# Machine-learning estimates (not first-principles results)

When the (031) facet of mullite-type Bi₂Ga₄O₉ is calculated with an ML model of the study of adsorption in HSE06+D4 (starting from r²SCAN's structures), the E_ads of OH (HSE06+D4) is 1.68 eV.
When the (415̄0) facet of rhombohedral In₂₄Al₈AsP₃₁ in R3m is calculated with an ML model of the study of adsorption in HSE06+D4 (starting from r²SCAN+rVV10's structures), the O* adsorption energy ΔE_ads (hybrid DFT, HSE06+D4) is 0.05 eV.
When the (112̄1) facet of hexagonal Ga₂Si in P6̄2m is calculated with an ML model of the study of adsorption in HSE06+D4 (starting from r²SCAN's structures), the S* adsorption energy ΔE_ads (hybrid DFT, HSE06+D4) is -1.10 eV.
We ran an ML model of the study of adsorption in HSE06+D4 (starting from r²SCAN's structures) on the (110) facet of cubic Pt₁₀GaN₃ in Fm3̄m and found that its H* adsorption energy ΔE_ads (hybrid DFT, HSE06+D4) is -1.03 eV.
When the (110) surface of TiFe3 in P4/nmm is calculated with an ML model of the study of adsorption in HSE06+D4 (starting from r²SCAN's structures), the H* adsorption energy ΔE_ads (hybrid DFT, HSE06+D4) is -1.07 eV.
We ran ML-RPBE on the (0001) surface of Au3As in P63/mmc and found that its Ead of O using RPBE is 1.72 eV.
When the (011̄2) facet of rhombohedral AlCu in R3̄m is calculated with ML-RPBE, the Ead of O using RPBE is -1.40 eV.
We ran ML-RPBE on the (100) surface of Ca5Mg5O16 in P213 and found that its Ead of N using RPBE is 1.27 eV.
We ran an ML model of the study of adsorption in HSE06+D4 (starting from r²SCAN's structures) on the (101̄4) facet of rhombohedral NiSn(BO₃)₂ in R3̄ and found that its O* adsorption energy ΔE_ads (hybrid DFT, HSE06+D4) is 3.39 eV.
We ran ML-RPBE on the (310) facet of cubic MoCr in Pm3̄m and found that its Ead of N using RPBE is -1.85 eV.
We ran ML-r²SCAN on the (001) facet of monoclinic MgTi₉S₁₆ in Pc and found that its energy of hydrogen adsorption with the regularized-restored SCAN (r²SCAN) functional is -0.10 eV.
When the (112̄0) facet of hexagonal YbGa₁₄H₃Ru₁₈ in P6/mmm is calculated with ML-RPBE, the *OH adsorption energy ΔE from RPBE is -0.36 eV.
When the (131) surface of Y6BeSe5 in C2/m is calculated with ML-RPBE, the Ead of N using RPBE is -1.40 eV.
When the (310) surface of YHf15N8 in Imm2 is calculated with ML-r²SCAN, the energy of oxygen adsorption with the regularized-restored SCAN (r²SCAN) functional is -3.73 eV.
When the (112̄0) facet of hexagonal WRh₃ in P6₃/mmc is calculated with ML-r²SCAN, the r²SCAN adsorption energy of OOH is 2.50 eV.
We ran ML-RPBE on the (116) facet of monoclinic NaHf₂Ag₂Pd₁₅ in C2/m and found that its *OOH adsorption energy ΔE from RPBE is 3.04 eV.